Rough figures, taken from calculations and perturbed at random

1. rhombohedral lanthanum aluminate [R-3c], vacancy-vacancy pair (V_Al–V_O): approximate DFT-HSE06 binding energy (positive if they attract) (v_Al(-3) + v_O(0) → v_Al–v_O(-3)) 0.01 eV
2. ferroelectric orthorhombic hafnium oxide, Al-Sr pair (Al_Hf–Sr_Hf): approximate DFT-HSE06 binding energy (positive if they attract) (Al_Hf(-1) + Sr_Hf(-2) → Al_Hf–Sr_Hf(-3)) 0.34 eV
3. bixbyite In2O3 [Ia-3], Mo on In's site next to Sn on In's site: approximate DFT-HSE06 binding energy (positive if they attract) (Mo_In(+1) + Sn_In(+1) → Mo_In–Sn_In(+2)) -0.82 eV
4. aluminum nitride, Ca-Ca pair (Ca_Al–Ca_Al): approximate DFT-HSE06 binding energy (positive if they attract) (Ca_Al(-1) + Ca_Al(0) → Ca_Al–Ca_Al(-1)) 0.06 eV